Within ML-r²SCAN, amorphous Zn45Zr33Sn18In4 oxide (remark: a learned potential made the glass) is found to have a static dielectric constant of 18.

Within ML-r²SCAN, amorphous Si84Y16 oxynitride with 47% N (remark: a learned potential made the glass) is found to have a static dielectric constant of 8.